These calculated values have been blurred a little, so none is exact.

If approximate hybrid DFT (HSE06) is used for Ga on Si's site next to Sb on Si's site in diamond cubic Si (Fd-3m), the resulting E_b (neutral pair from neutral constituents, energy cost of separating the pair) is about 1.78 eV.
Result for a niobium–scandium defect pair (NbZr–ScZr) in monoclinic ZrO2 (P2_1/c, no. 14), approximate hybrid DFT (HSE06) level, E_b (Nb_{Zr}^{0} + Sc_{Zr}^{-1} -> (Nb_{Zr}–Sc_{Zr})^{-1}, energy cost of separating the pair): 0.1 eV.
According to approximate DFT (r2SCAN), the 3D migration energy barrier E_m for S migration by the vacancy mechanism in ZrSiO4 (I41/amd, zircon-type, on O's site, paired with a vacancy of O, charge 0) (remark: At the highest saddle the closed shell isn't the lowest electronic state) equals 3.86 eV.
If approximate hybrid DFT (HSE06) is used for the Mg-for-Al or Mg-for-Ga substitution at the heterointerface of Al0.25Ga0.75N on (0001)-oriented GaN (2.85×10¹⁴ atoms/cm²), the resulting energy for Ga-site substitution in the Al0.25Ga0.75N interior with respect to the main interfacial site is about 0.02 eV.
With exchange and correlation described by approximate hybrid DFT (HSE06), the E_b (N_{O}^{+3} + H_{i}^{+1} -> (N_{O}–H_{i})^{+4}, energy cost of separating the pair) for a nitrogen–hydrogen defect pair (N_{O}–H_{i}) in ferroelectric orthorhombic HfO2 is -0.09 eV.
With exchange and correlation described by approximate r²SCAN+rVV10 with HSE06 band edges, the barrier height for holes going from Te to FeSe2 for Te(10-10) (P3_121) deposited on FeSe2(101) (Pnnm) is about 0.45 eV.
[approximate DFT (r2SCAN)] The E_b (F_{O}^{+1} + O_{i}^{0} -> (F_{O}–O_{i})^{+1}, energy cost of separating the pair) for F on O's site next to interstitial O in α-Al2O3 (R-3c) (remark: the host may rearrange around F_O–O_i(+1)) is about 0.52 eV.
The short answer is that the approximate r²SCAN+rVV10 with HSE06 band edges barrier height for holes going from In2O3 to AgYTe2 for In2O3(100) (Ia-3) deposited on AgYTe2(001) (P-42_1m) is -3.2 eV.
Property: barrier height for electrons going from ZnAl2Te4 to LaCuOS; system: LaCuOS(102) (P4/nmm) deposited on ZnAl2Te4(100) (I-4); approximate r²SCAN+rVV10 with HSE06 band edges value: about 1.8 eV.
Based on approximate r²SCAN+rVV10 with HSE06 band edges, the Φ_Bp for P6322 Ni3N(0001) on Pnma Sb2Se3(100) (remark: this method failed a lab check: a barrier's change between two metals on one substrate) is estimated at about 0.6 eV.
Entry for the In0.1875Al0.8125As0.1875Sb0.8125–InAs heterointerface on a (001) InAs substrate: approximate HSE06+SOC barrier height for holes going from In0.1875Al0.8125As0.1875Sb0.8125 to InAs = 0.20 eV.
For the S-doped Mo Σ27(552) grain boundary (compact substitutional site), the approximate DFT (r2SCAN) segregation energy normalized by the number of defects is about -2.92 eV.
Turning to C on O's site next to Zr on Hf's site in monoclinic HfO2 (P21/c), the approximate DFT (r2SCAN) minimum energy found with respect to the nearest pair for charge -2 and defect–defect distance 4.24 Å amounts to about 0.1 eV.
Within the approximate DFT (r2SCAN) approximation, the migration barrier ΔE_m in all three dimensions (upper limit) for migration of the hydrogen interstitial in hexagonal Ru (P6_3/mmc, no. 194, hcp) takes the value 0.69 eV.
Q: What is the approximate DFT (r2SCAN) band offset shift (Si − Si0.75Ge0.25) for substitutional C on Ge or Si sites at the Si/Si0.75Ge0.25(001) heterointerface (1.66×10¹⁴ atoms/cm²) (remark: the alloy is an ordered stand-in)? A: 0.02 eV.
[approximate PBE0] The E_b (Sr_{Zr}^{-2} + Ti_{Zr}^{-1} -> (Sr_{Zr}–Ti_{Zr})^{-3}, energy cost of separating the pair) for a strontium–titanium defect pair (SrZr–TiZr) in monoclinic ZrO2 is -0.14 eV.
For reference, the approximate DFT (r2SCAN) binding energy between a solute atom and a vacancy (positive if favourable) for Au migration by the vacancy mechanism in Pt (Fm-3m, fcc, on Pt's site, paired with a vacancy of Pt) is about 0.0 eV.
